Estimates from a network trained on simulations (not calculations)

Task: estimate the ML-HSE06 result for LiZn2ScS4 (space group R3m).
Answer: ε_inf 5.40

Q: What does ML-r²SCAN give for Mg2CdSe2S5 (space group I-4m2)?
A: The ε_inf is 5.47.

Q: What does ML-HSE06 give for ZnTa2O6 (space group P42/mnm)?
A: The ε_inf is 4.62.

Q: What does ML-HSE06 give for AgCd2(PO4)2 (space group P-3m1)?
A: The ε_inf is 3.67.

Q: What does ML-r²SCAN give for LiAlSiO4 (space group Pna21)?
A: The ε_inf is 2.44.

Task: estimate the ML-HSE06 result for Cu2Ga2O5 (space group Pna21).
Answer: ε_inf 4.08

Q: What does ML-HSE06 give for Ta4In6Te2O25 (space group P21/c)?
A: The ε_inf is 4.20.

Task: estimate the ML-r²SCAN and r²SCAN+rVV10 result for Rb2HgTe6 (space group P3m1).
Answer: ε_inf 12.4

Task: estimate the ML-r²SCAN result for Pr2NdZrAs2F7 (space group P63/mmc).
Answer: ε_inf 7.42

Q: What does ML-r²SCAN give for molybdenum trioxide (space group P-1)?
A: The ε_inf is 5.25.

Q: What does ML-HSE06 give for Li2MgSi2O6 (space group Fdd2)?
A: The ε_inf is 2.45.

Task: estimate the ML-r²SCAN and HSE06 result for Hf3Zr4Ti3O20 (space group P21/c).
Answer: ε_inf 4.77